Estimates for ideal, clean interfaces

{"compound": "CsCl-type YAg(110) grown on tetragonal Nb5Ge3(110)", "method": "ML-r²SCAN+rVV10", "work of separation [J/m²]": 2.84}
{"compound": "hexagonal K3As(0001) grown on trigonal TiS2(0001)", "method": "ML-r²SCAN+rVV10", "work of separation [J/m²]": 0.79}
{"compound": "orthorhombic VB(111) grown on hexagonal Co(0001)", "method": "ML-r²SCAN+rVV10", "work of separation [J/m²]": 4.95}
{"compound": "cubic PdCu3(100) grown on cation-ordered rock-salt Li3NbO4(100)", "method": "ML-r²SCAN+rVV10", "remark": "this method failed a lab check: work of separation", "work of separation [J/m²]": 0.8}
{"compound": "P42/mnm IrO2(110) on Im-3m V(100)", "method": "ML-r²SCAN+rVV10", "work of separation [J/m²]": 5.35}
{"compound": "hexagonal Ti2GaC(0001) grown on hexagonal TaS2(0001)", "method": "ML-r²SCAN+rVV10", "work of separation [J/m²]": 3.67}
{"compound": "I41md NbP(103) on Fd-3m Si(111)", "method": "ML-r²SCAN+rVV10", "remark": "this method failed a lab check: work of separation", "work of separation [J/m²]": 2.22}
{"compound": "cubic LaH2(110) grown on cubic GaAs(110)", "method": "ML-r²SCAN+rVV10", "remark": "this method failed a lab check: work of separation", "work of separation [J/m²]": 1.82}